Surrogate-model predictions for materials that may not exist (not simulated directly)

Compound & Symmetry & Functional & Work function Φ [eV] \\
\hline
hexagonal Lu$_5$Pb$_3$(11$\bar{2}$2) surface & P6$_3$/mcm, No. 193 & ML-r²SCAN & 3.62 \\
tetragonal Ca$_2$MgGe$_2$(201) surface & P4/mbm, No. 127 & ML-r²SCAN & 3.48 \\